| formula | symmetry | system | method | formation energy [eV] |
|---|---|---|---|---|
| AlTi$_{3}$Zr$_{4}$ | Pm$\bar{3}$m, no. 221 | point defect Va$_{\mathrm{Al}}^{×}$, Al-rich | ML-r2SCAN meta-GGA | 3.08 |
| Ca$_{5}$Al$_{4}$InN$_{6}$ | P6$_{3}$/mmc, no. 194 | point defect Va$_{\mathrm{N}}^{×}$, N-rich | ML-r2SCAN meta-GGA | 3.64 |
| TlGe$_{3}$SbSe$_{5}$ | R3m, no. 160 | point defect Va$_{\mathrm{Se}}^{×}$, Se-rich | ML-r²SCAN+rVV10 | 1.79 |
| Ba$_{3}$Co$_{13}$B$_{2}$ | P6/mmm, no. 191 | point defect Va$_{\mathrm{B}}^{×}$, B-rich | ML-r2SCAN meta-GGA | 1.10 |
| CaYScIn$_{4}$O$_{9}$ | R3m, no. 160 | point defect Va$_{\mathrm{Ca}}^{×}$, Ca-rich | ML-r2SCAN meta-GGA | 6.44 |
| Ta$_{32}$N$_{3}$ | P2/m, no. 10 | point defect Va$_{\mathrm{N}}^{×}$, N-rich | ML-r2SCAN meta-GGA | 3.49 |
| Zn$_{2}$Ru$_{7}$O$_{18}$ | P$\bar{1}$, no. 2 | point defect Va$_{\mathrm{Zn}}^{×}$, Zn-rich | ML-r2SCAN meta-GGA | 3.92 |
| Cu$_{2}$GeSiS$_{4}$ | Pc, no. 7 | point defect Va$_{\mathrm{S}}^{×}$, S-rich | ML-r2SCAN meta-GGA | 2.63 |
| Ba2RuO4 | P21212 | neutral O vacancy, O-rich | ML-r2SCAN meta-GGA | 3.56 |
| Sc$_{2}$CH$_{2}$ | P$\bar{3}$m1, no. 164 | point defect Va$_{\mathrm{Sc}}^{×}$, Sc-rich | ML-r2SCAN meta-GGA | 5.51 |
| Ca7SiN6 | Pbcn | neutral N vacancy, N-rich | ML-r2SCAN meta-GGA | 3.52 |
| Hf$_{5}$Ir$_{4}$ | R$\bar{3}$m, no. 166 | point defect Va$_{\mathrm{Ir}}^{×}$, Ir-rich | ML-r2SCAN meta-GGA | 2.82 |